Predictions of a model fitted to DFT for real and hypothetical materials (not first-principles results):

| formula | space group | case | theory | remark | result |
|---|---|---|---|---|---|
| orthorhombic ScPtCo | Cmcm | - | ML-DFT-r2SCAN | - | bulk modulus B 154 GPa |
| potassium graphite (KC8) | - | - | ML-DFT-r2SCAN | - | plasma frequency ωp 4.3 eV |
| amorphous SiO2/HfO2 with an oxide layer of 75% Te and 25% Lu | - | - | ML-DFT-r2SCAN | a learned potential made the glass; this method failed a lab check; the HfO2 is largely crystalline | Vth shift -0.68 V |
| orthorhombic Ta4PdRu | Fmmm | neutral Ta monovacancy, Ta-rich | ML-DFT-r2SCAN | - | formation enthalpy 2.6 eV |
| orthorhombic Ca4TaMn2Fe7O16 | Cmmm | - | ML-r2SCAN+U and HSE06 | - | εs 18 |
| rhombohedral GePu6O13 | R-3 | - | ML-DFT-HSE06 | - | ε∞ 5.6 |
| MgS0.3125Se0.6875/AlAs0.75P0.25 heterojunction grown on AlAs(001) | - | - | ML-HSE06 + spin-orbit coupling | this method failed a lab check | conduction band discontinuity ΔEc (positive if higher in AlAs0.75P0.25) -0.2 eV |
| 1L-ZrSe2/Tl(0001) interface | - | - | ML-r2SCAN+rVV10 with HSE06 band edges | this method failed a lab check | Schottky barrier to the conduction band 0.2 eV |
| monoclinic Cs2UTe3O8F10 | C2/m | - | ML-DFT-r2SCAN | - | enthalpy of formation -2.3 eV/atom |
| Tl3KOs2O8 | P-3m1 | - | ML-DFT-HSE06 | - | estimated E_gap 2.3 eV |
| tetragonal CuCo4Ga5 | P4/mmm | - | ML-DFT-r2SCAN | without LO-TO splitting | maximum zone-center phonon frequency (no LO-TO splitting) 274 cm⁻¹ |
| Pnma PtGe(011) on P42/nmc HfO2(100), fit 2 | - | - | ML-r2SCAN+rVV10 | this method failed a lab check | work of interfacial separation 1.1 J m-2 |
| monoclinic BaCdSn2Se4 | P2/m | N atom occupying a Se lattice site | ML-DFT-HSE06 | further charges may be stable | (0/-) level relative to the valence band maximum 0.0 eV |
| trigonal CaCd2As2(10-11) deposited on tetragonal SnO2(100) | - | - | ML-r2SCAN+rVV10 | this method failed a lab check | work of interfacial separation 0.8 J m-2 |
| Si in Pd at 700 K | - | - | ML-DFT-r2SCAN | - | grain boundary segregation free energy -0.9 eV |
| orthorhombic Pb4Sn2Ta2O13 | C2221 | - | ML-DFT-HSE06 | - | estimated E_gap 3.1 eV |
| monoclinic Rb3BS3(100) surface | P21/c | - | ML-r2SCAN+rVV10 | - | γ_surf 0.3 J m-2 |
| triclinic SrSi7P10 | P1 | C atom occupying a P lattice site | ML-r2SCAN with HSE06 band edges | further charges may be stable | (+/0) level relative to the valence band maximum 0.1 eV |
| CaCdAs4F16 | I4/mcm | - | ML-DFT-HSE06 | - | estimated E_gap 6.3 eV |
| monolayer SnSe on Ga(010) | - | - | ML-r2SCAN+rVV10 with HSE06 band edges | this method failed a lab check | Schottky barrier to the conduction band 0.7 eV |
| triclinic Li3La4Sc2Ag3Se12 | P-1 | - | ML-DFT-HSE06 | - | estimated E_gap 2.2 eV |
| orthorhombic Y3TiSb2 | Ibam | neutral Sb monovacancy, Sb-rich | ML-r2SCAN+rVV10 | - | formation enthalpy 4.6 eV |
| 1L-WS2/ZrSiTe interface | - | - | ML-r2SCAN+rVV10 | - | rigid work of separation 0.3 J m-2 |
| orthorhombic Cs2AgP | Cmcm | - | ML-DFT-r2SCAN | - | bulk modulus B 19 GPa |